Learned estimates of DFT results for materials that may not exist (not simulated directly)

We ran ML-r²SCAN+rVV10 with HSE06 band edges on the germanium telluride (100) [Fm$\bar{3}$m]/strontium disulfide (112) [I4/mcm] interface and found that its valence band step from SrS$_2$ to GeTe is 1.0 eV.
We ran ML-r²SCAN+rVV10 with HSE06 band edges on Cc Ga2Se3(010) on P63mc MgTe(10-10) and found that its valence band step from MgTe to Ga$_2$Se$_3$ is 0.1 eV.
When the lanthanum oxyorthosilicate (100) [P2$_1$/c]/silica(10$\bar{1}$0) [P3$_2$21] interface is calculated with ML-r²SCAN+rVV10 with HSE06 band edges, the valence band step from SiO$_2$ to La$_2$SiO$_5$ is 1.4 eV.
When the strontium zirconate (100) [Pm$\bar{3}$m]/ScAlN$_2$(010) [Pmc2$_1$] [wurtzite (10-10)] interface is calculated with ML-r²SCAN+rVV10 with HSE06 band edges, the valence band step from ScAlN$_2$ to SrZrO$_3$ is -1.3 eV.
We ran ML-r²SCAN+rVV10 with HSE06 band edges on the CaMg$_2$Bi$_2$(0001) [P$\bar{3}$m1]/K$_2$PtS$_2$(001) [Immm] interface and found that its valence band step from K$_2$PtS$_2$ to CaMg$_2$Bi$_2$ is 2.1 eV.
When the strontium titanate (100) [Pm$\bar{3}$m]/sodium iodide (100) [Fm$\bar{3}$m] interface is calculated with ML-r²SCAN+rVV10 with HSE06 band edges, the valence band step from NaI to SrTiO$_3$ is -1.6 eV.
We ran ML-r²SCAN+rVV10 with HSE06 band edges on the sodium chloride (100) [Fm$\bar{3}$m]/SrMg$_2$N$_2$(0001) [P$\bar{3}$m1] interface and found that its valence band step from SrMg$_2$N$_2$ to NaCl is -4.0 eV.
When the hafnium oxide (100) [P4$_2$/nmc]/arsenic telluride (001) [C2/m] interface is calculated with ML-r²SCAN+rVV10 with HSE06 band edges, the valence band step from As$_2$Te$_3$ to HfO$_2$ is -2.8 eV.
When P42/nmc HgI2(001) on F-43m CdS(110) is calculated with ML-r²SCAN+rVV10 with HSE06 band edges, the valence band step from CdS to HgI$_2$ is 0.1 eV.
We ran ML-r²SCAN+rVV10 with HSE06 band edges on the sodium chloride (100) [Fm$\bar{3}$m]/dysprosium oxide (110) [Ia$\bar{3}$] interface (remark: 4f levels left out) and found that its valence band step from Dy$_2$O$_3$ to NaCl is -1.1 eV.
We ran ML-r²SCAN+rVV10 with HSE06 band edges on Fm-3m LiH(100) on Pnma GdAlO3(001) (remark: 4f levels left out) and found that its valence band step from GdAlO$_3$ to LiH is 1.8 eV.
When the AlGa$_3$N$_4$(010) [Cm] [wurtzite (11-20)]/silicon nitride (10$\bar{1}$0) [P31c] interface is calculated with ML-r²SCAN+rVV10 with HSE06 band edges, the valence band step from Si$_3$N$_4$ to AlGa$_3$N$_4$ is -0.3 eV.
When the InGaN$_2$(100) [Pmc2$_1$] [wurtzite (11-20)]/silicon(110) [Fd$\bar{3}$m] interface, fit 3 is calculated with ML-r²SCAN+rVV10 with HSE06 band edges, the valence band step from Si to InGaN$_2$ is -1.1 eV.
We ran ML-r²SCAN+rVV10 with HSE06 band edges on the silicon diselenide (110) [Ibam]/sodium chloride (100) [Fm$\bar{3}$m] interface and found that its valence band step from NaCl to SiSe$_2$ is 1.4 eV.
When C2/m Al2O3(100) on F-43m AlSb(110) is calculated with ML-r²SCAN+rVV10 with HSE06 band edges, the valence band step from AlSb to Al$_2$O$_3$ is -3.5 eV.
When the hafnium oxide (001) [Pbca]/barium metaplumbate (101) [Pnma] interface is calculated with ML-r²SCAN+rVV10 with HSE06 band edges, the valence band step from BaPbO$_3$ to HfO$_2$ is -0.7 eV.
We ran ML-r²SCAN+rVV10 with HSE06 band edges on I-43m Li3NbO4(110) on I-42d CuAlTe2(103) and found that its valence band step from CuAlTe$_2$ to Li$_3$NbO$_4$ is -3.5 eV.
We ran ML-r²SCAN+rVV10 with HSE06 band edges on the Ba$_2$ZrO$_4$(001) [I4/mmm]/aluminum antimonide (100) [F$\bar{4}$3m] interface and found that its valence band step from AlSb to Ba$_2$ZrO$_4$ is -3.3 eV.
We ran ML-r²SCAN+rVV10 with HSE06 band edges on the bismuth oxyiodide (001) [P4/nmm]/gallium oxide (100) [C2/m] interface and found that its valence band step from Ga$_2$O$_3$ to BiOI is 1.0 eV.
When Pnma YScO3(001) on I41/a BaMoO4(001) is calculated with ML-r²SCAN+rVV10 with HSE06 band edges, the valence band step from BaMoO$_4$ to YScO$_3$ is 1.7 eV.
We ran ML-r²SCAN+rVV10 with HSE06 band edges on the zinc telluride (110) [F$\bar{4}$3m]/Ba$_2$ZrS$_4$(001) [I4/mmm] interface and found that its valence band step from Ba$_2$ZrS$_4$ to ZnTe is 0.9 eV.
We ran ML-r²SCAN+rVV10 with HSE06 band edges on Cmce LaOS(110) on Fd-3m Si(100) and found that its valence band step from Si to LaOS is -0.2 eV.
When the Sr$_2$PdO$_3$(001) [Immm]/cadmium selenide (0001)B [P6$_3$mc] interface, fit 2 is calculated with ML-r²SCAN+rVV10 with HSE06 band edges, the valence band step from CdSe to Sr$_2$PdO$_3$ is 0.1 eV.
We ran ML-r²SCAN+rVV10 with HSE06 band edges on the germanium selenide (100) [Pnma]/germanium(111) [Fd$\bar{3}$m] interface and found that its valence band step from Ge to GeSe is -0.7 eV.
When I4/mmm Ba2HfS4(001) on P3221 CaIr2P2(10-10) is calculated with ML-r²SCAN+rVV10 with HSE06 band edges, the valence band step from CaIr$_2$P$_2$ to Ba$_2$HfS$_4$ is -1.9 eV.
When the yttrium orthosilicate (11$\bar{1}$) [C2/c]/terbium oxytelluride (101) [I4/mmm] interface is calculated with ML-r²SCAN+rVV10 with HSE06 band edges (remark: 4f levels left out), the valence band step from Tb$_2$O$_2$Te to Y$_2$SiO$_5$ is -3.4 eV.
When F-43m AlP(110) on P21/c Sr2B2O5(001) is calculated with ML-r²SCAN+rVV10 with HSE06 band edges, the valence band step from Sr$_2$B$_2$O$_5$ to AlP is 3.2 eV.
When Fd-3m C(110) on C2/m BaBiO3(010) is calculated with ML-r²SCAN+rVV10 with HSE06 band edges, the valence band step from BaBiO$_3$ to C is -0.9 eV.
We ran ML-r²SCAN+rVV10 with HSE06 band edges on the cadmium sulfide (100) [F$\bar{4}$3m]/AlGaAs$_2$(100) [P$\bar{4}$m2] [zincblende (110)] interface and found that its valence band step from AlGaAs$_2$ to CdS is -1.1 eV.
We ran ML-r²SCAN+rVV10 with HSE06 band edges on the indium(III) selenide (10$\bar{1}$0) [P6$_1$]/lanthanum oxyselenide (0001) [P$\bar{3}$m1] interface and found that its valence band step from La$_2$O$_2$Se to In$_2$Se$_3$ is -0.4 eV.
We ran ML-r²SCAN+rVV10 with HSE06 band edges on the barium tungstate (001) [I4$_1$/a]/strontium hafnate (010) [Pnma] interface and found that its valence band step from SrHfO$_3$ to BaWO$_4$ is -1.3 eV.
We ran ML-r²SCAN+rVV10 with HSE06 band edges on the ScAl$_3$C$_3$(0001) [P6$_3$/mmc]/aluminum antimonide (100) [F$\bar{4}$3m] interface and found that its valence band step from AlSb to ScAl$_3$C$_3$ is 0.2 eV.